Machine-learning estimates for possibly hypothetical materials (not first-principles results).

Within ML-r²SCAN, tetragonal Au₃RhMg₄ (P4/mmm) is found to have a shear elastic modulus of 40.0 GPa.
trigonal Ga₂Au₂ZrMg (P3̄m1) was studied in ML-r²SCAN, where its shear elastic modulus equals 46.9 GPa.